Surrogate-model predictions

monoclinic hafnium(IV) oxide (P21/c, monoclinic), Se replacing O adjacent to an O interstitial (Se_O–O_i) / ML-estimated HSE / binding energy (positive if they attract) (Fermi level at mid-gap) 0.94 eV